Neural-network predictions (not calculations).

ML-r²SCAN predicts that Ni2Pt2SnSi [P4mm] has an ω_p of 3.48 eV. ML-r²SCAN+rVV10 gives BL NaSnAsO3F(OH) (remark: this method failed a lab check) a work of separation of 0.538 J/m^2. ML-r²SCAN predicts that BaMoAs2O8 [Cm] has a G of 30.9 GPa. ML-r²SCAN+rVV10 gives BL As2O3 (remark: this method failed a lab check) a work of separation of 0.285 J/m^2.